Estimated by a model fitted to DFT

surrogate HSE06 gives the interstitial C atom [-2] in SiO2 (P3221) (α-quartz) an activation energy for migration of 2.06 eV.

estimated r2SCAN gives Y in interstitial configuration carrying total charge +3 in SrTiO3 (I4/mcm) (tetragonal) a migration barrier of 1.67 eV.

ML-estimated HSE06 gives Ni atom at an interstitial site with charge 0 in wurtzite ZnO a migration barrier of 0.74 eV.

estimated r2SCAN gives vacancy-mediated Be diffusion in Cu (Fm-3m) (fcc, on Cu's site, paired with a vacancy of Cu) a diffusion barrier of 0.7 eV.

ML-predicted r2SCAN gives the Zn_Ag-V_Ag pair in fcc Ag a long-range migration barrier of 0.55 eV.

surrogate HSE06 gives P_int [+3] in Si2N2O (orthorhombic) a migration barrier of 1.34 eV.

estimated HSE06 predicts that the interstitial Cr atom carrying total charge +1 in zinc-blende ZnSe has an activation energy for migration of 0.43 eV.

ML-estimated r2SCAN gives vacancy-assisted Mo on Be sites (with V_Be) in charge state -1 in BeO (wurtzite) a diffusion barrier of 2.58 eV.

ML-predicted HSE06 predicts that I migration by the interstitial mechanism in CdTe (F-43m) (zinc-blende, charge +1) has a migration barrier of 0.73 eV.

ML-r2SCAN predicts that vacancy-mediated arsenic diffusion in Al2O3 (C2/m) (θ-phase, on O's site, paired with a vacancy of O, charge -1) has a kinetic barrier to long-range diffusion of 4.2 eV.

ML-predicted HSE06 predicts that the +4 state of interstitially diffusing Ge in tetragonal ZrO2 has a migration barrier of 2.36 eV.

ML-predicted r2SCAN predicts that migration of interstitial iron in SnO2 (P42/mnm) (rutile, charge +3) has a migration energy of 0.53 eV.

ML-estimated r2SCAN predicts that B in interstitial configuration, q = -1 in GaSb (zinc-blende) has a hopping barrier for long-range diffusion of 0.71 eV.

ML-HSE06 hybrid DFT predicts that vanadium migration by the interstitial mechanism in YOF (R-3m) (rhombohedral, charge +2) has a migration barrier of 2.1 eV.

ML-estimated HSE06 gives Ni on the C site paired with a C vacancy with charge +1 in SiC (4H) a diffusion barrier of 4.79 eV.

surrogate r2SCAN predicts that the +3 state of vacancy-assisted Cl on N sites (with V_N) in AlN (P63mc) (wurtzite) has a long-range migration barrier of 4.57 eV.